Surrogate-model predictions

{"formula": "I4/m Nb5Se4(100) on R-3c AlF3(11-20)", "xc": "surrogate r²SCAN+rVV10", "remark": "this method failed a lab check: work of separation", "work of separation per unit area [J/m²]": 0.7}
{"formula": "PtGe₂(010) [Pnnm] on top of Ga₂Te₅(121) [I4/m]", "xc": "surrogate r²SCAN+rVV10", "remark": "this method failed a lab check: work of separation", "work of separation per unit area [J/m²]": 1.19}
{"formula": "PrB₆(111) [Pm3̄m] on top of LaCu₂(0001) [P6/mmm]", "xc": "surrogate r²SCAN+rVV10", "work of separation per unit area [J/m²]": 2.26}
{"formula": "Cu(100) [Fm3̄m] on top of Li₃PO₄(100) [Pnma]", "xc": "surrogate r²SCAN+rVV10", "remark": "this method failed a lab check: work of separation", "work of separation per unit area [J/m²]": 0.58}